Estimated by a model fitted to DFT

ML-estimated HSE06 predicts that the Cl_O-Li_Al complex in alpha-Al2O3 (R-3c) has a pair binding energy for a Fermi level at the conduction band's bottom of 1.12 eV.

ML-predicted HSE06 predicts that the O vacancy next to interstitial Cr in monoclinic HfO2 (P21/c) has a binding energy evaluated at the host's own trapped hole's level of -1.37 eV.

surrogate HSE06 gives the Li_i-Na_i pair in α-quartz SiO2 a charge-conserving binding energy for Li_i(+1) + Na_i(+1) → Li_i–Na_i(+2) of -1.1 eV.

ML-HSE06 gives the W_In-V_In complex in zinc-blende InP (F-43m) a binding energy with the Fermi level at the valence band's top of 0.65 eV.

estimated HSE06 gives Sr on Ga's site next to interstitial Be in beta-Ga2O3 an energy released by the reaction Sr_Ga(0) + Be_i(+2) → Sr_Ga–Be_i(+2) of 0.5 eV.

surrogate HSE06 gives a N_O substitution beside Mg substituting for Zn in wurtzite ZnO a pair binding energy for a Fermi level at the valence band's top of -0.12 eV.

ML-predicted HSE06 predicts that substitutional Sr on the Ce sublattice beside Re substituting for Ce in fluorite CeO2 has a binding energy (positive if they attract) (Re_Ce(+1) + Sr_Ce(-2) → Re_Ce–Sr_Ce(-1)) of 0.57 eV.

estimated HSE06 gives a complex of Cl in place of one N atom and a missing Ga atom in wurtzite GaN a charge-conserving binding energy for Cl_N(+2) + v_Ga(0) → Cl_N–v_Ga(+2) of 2.26 eV.

ML-estimated HSE06 gives interstitial Ga next to interstitial vanadium (V, which isn't a vacancy) in CuAu-I ordered InGaAs2 (P-4m2) (an ordered alloy) a binding energy of the complex (energy released on pairing) for Ga_i^1+ + vanadium_i^1+ ⇌ (Ga_i–vanadium_i)^2+ of 0.37 eV.

ML-estimated HSE06 gives substitutional Al on the W sublattice paired with a Si atom occupying a W site in bulk 2H-WS2 a fixed-charge binding energy for Al_W(-1) + Si_W(-1) → Al_W–Si_W(-2) of 0.09 eV.

ML-estimated HSE06 gives the K_Zr-W_Zr complex in monoclinic ZrO2 a complex binding energy for total charge +1 of 0.79 eV.

estimated HSE06 gives La on Zr's site next to a vacancy of Zr in Hf0.5Zr0.5O2 in hafnia's polar orthorhombic form, with Hf and Zr in alternate (001) planes a binding energy (positive if they attract) (Fermi level at mid-gap) of -0.14 eV.

ML-HSE06 predicts that the 1NN complex of Sc occupying one C site with Al at a site normally held by Si in 4H-SiC has a binding energy (positive if they attract) (between neutral defects) of 1.98 eV.

ML-estimated HSE06 gives N on O's site next to Se on O's site in InGaZnO4 (P2/m) (an ordered alloy) an energy lowering upon pairing, N_O(+4) + Se_O(0) → N_O–Se_O(+4) of 0.25 eV.

ML-HSE06 predicts that the F_i defect in the first coordination shell of the Na_Ga substitutional defect in zinc-blende GaSb has a binding energy associated with Na_Ga(0) + F_i(+1) → Na_Ga–F_i(+1) of 0.8 eV.

ML-predicted HSE06 gives the Ca_W-Mn_W complex in 2H-WSe2 a reaction energy gain for Ca_W(-1) + Mn_W(0) → Ca_W–Mn_W(-1) of 1 eV.

ML-predicted HSE06 gives Al on the Sc sublattice and the V_O defect on neighbouring sites in bixbyite Sc2O3 a fixed-charge binding energy for Al_Sc(-1) + v_O(-1) → Al_Sc–v_O(-2) of 0.17 eV.

surrogate HSE06 predicts that an iron interstitial beside tantalum replacing a zinc atom in zinc-blende ZnS has a binding energy with the Fermi level at the valence band's top of -0.82 eV.

ML-HSE06 predicts that the nearest-neighbour configuration of substitutional S on the Si site and the V_Ge defect in SiGe, ordered as zinc blende (the real alloy is random) has a complex binding energy, S_Si(+1) + v_Ge(-1) → S_Si–v_Ge(0) of 2.39 eV.

ML-HSE06 predicts that a Na_Si substitution next to Sn in place of one Si atom in β-Si3N4 (P63/m) has a complex binding energy, Na_Si(-3) + Sn_Si(0) → Na_Si–Sn_Si(-3) of 0.02 eV.

ML-HSE06 predicts that the N_O substitutional defect next to an extra Co atom between lattice sites in bixbyite In2O3 has a charge-conserving binding energy for N_O(-1) + Co_i(+2) → N_O–Co_i(+1) of 1.34 eV.

estimated HSE06 gives a complex of one O atom in place of a host As atom and a single Sr atom replacing Ga at nearest-neighbour separation in zinc-blende GaAs (F-43m) a binding energy (positive if they attract) (between neutral defects) of 2.67 eV.

ML-HSE06 gives a single Y atom replacing B directly beside one Sn atom in place of a host B atom in bulk hexagonal BN a binding energy at E_F = mid-gap of 0.37 eV.

surrogate HSE06 gives a complex of interstitial H and the As-on-O substitution at nearest-neighbour separation in bixbyite Y2O3 a complex binding energy for total charge -2 of 0 eV.